# A fitted model's guesses for possibly hypothetical materials

When Se on Sb's site in Ga2AlSb3 (space group I-4m2) is calculated with ML-r2SCAN+rVV10 with HSE06 band edges (remark: further charges may be stable), the transition level ε(0/+) measured from the VBM is 1.1 eV.
We ran an ML model of the study of adsorption in HSE06 (starting from r2SCAN's structures) on the (001) MnFe4AsB2 surface (space group I4/mcm) and found that its CO adsorption energy (HSE06) is -1.5 eV.